Machine-learning estimates, not calculations

compound	symmetry	case	functional	result
HfO2	Pca21	Fe on Hf's site next to In on Hf's site	ML-DFT-HSE06	E<sub>bind</sub> ((Fe<sub>Hf</sub>-In<sub>Hf</sub>)<sup>3-</sup> formed from Fe<sub>Hf</sub><sup>2-</sup> + In<sub>Hf</sub><sup>-</sup>, > 0 is attractive) -0.23 eV
α-Al2O3	R-3c	Hf on Al's site next to P on Al's site	estimated DFT-HSE06	E<sub>bind</sub> (Fermi energy at mid-gap, > 0 is attractive) -0.38 eV